Learned estimates of DFT results (not first-principles results)

ML-r2SCAN+rVV10 with HSE06 band edges run on tetragonal PbTiO3(210) on an orthorhombic MoO3(100) substrate finished: valence band offset of PbTiO3 with respect to MoO3 = 2.81 eV
ML-r2SCAN+rVV10 with HSE06 band edges run on orthorhombic Sb2S3(101) on an orthorhombic Cs2P3(100) substrate finished: valence band offset of Sb2S3 with respect to Cs2P3 = -1.34 eV